Estimates, from a fitted model

For each compound: ML-estimated characteristic Debye temperature [kelvin]; ML-estimated atomic volume Ω [Å^3]; ML-estimated energy of formation [eV/atom]
Al0.2Ga0.8Sb: 275 28.5 -0.24
P63/mmc CeGe3Mo: 261 19.04 -0.57
TbPtRh: 248 17.85 -0.91
Ca2Cu6N5: 338 12.44 -0.12
Im-3 GdP12Pd4: 395 16.91 -0.54
CoBr: 168 21.9 -0.48
Eu0.92Co4Sb3.74Sn8.26: 271 21.7 -0.27
Ho0.1Ti7.71Y0.9Mn2.06Fe12.23: 449 13.62 -0.28